# Output of a DFT surrogate for known or invented materials

Calculations on a (111) slab of cubic SrMnAl$_3$ intermetallic in Pm-3m with ML-DFT-r2SCAN yield a surface energy of 1.16 J m⁻².

Calculations on a (110) slab of orthorhombic BaCo$_2$GeO$_6$ in Pbcm with ML-r2SCAN+U yield a surface energy of 1.19 J m⁻².

Calculations on a (114) slab of tetragonal Mg$_3$Zn$_{12}$MnTe$_{16}$ (magnesium zinc manganese telluride) in I-4m2 with ML-DFT-r2SCAN yield a surface energy of 0.37 J m⁻².

With ML-r2SCAN+rVV10, we obtain for a (101) slab of orthorhombic Ba$_2$SrTe$_3$ (barium strontium telluride) in Pnma a surface energy of 0.53 J m⁻².